A fitted model's guesses for possibly hypothetical materials.

Au5Nb5W2 (C2/m) | ML-r²SCAN | resistivity × MFP along the best axis 13 ×10⁻¹⁶ Ω m²
LaMn6Ge3As (P-6m2) | ML-r²SCAN | resistivity × MFP along the best axis 21 ×10⁻¹⁶ Ω m²
Ti10AgPdN6 (Cmcm) | ML-r²SCAN | resistivity × MFP along the best axis 14 ×10⁻¹⁶ Ω m²
Ca5YSe6 (C2/m) | ML-r2SCAN+rVV10 | resistivity × MFP along the best axis 34 ×10⁻¹⁶ Ω m²
Co5SnP2 (Immm) | ML-r²SCAN | resistivity × MFP along the best axis 14 ×10⁻¹⁶ Ω m²
LaSc4Sb6 (Cmcm) | ML-r²SCAN | resistivity × MFP along the best axis 25 ×10⁻¹⁶ Ω m²
Sr4Ca6Mg20Cu15Pd10 (P-421m) | ML-r²SCAN | resistivity × MFP along the best axis 15 ×10⁻¹⁶ Ω m²
Mg3FeIr6Ru2 (P31m) | ML-r²SCAN | resistivity × MFP along the best axis 10 ×10⁻¹⁶ Ω m²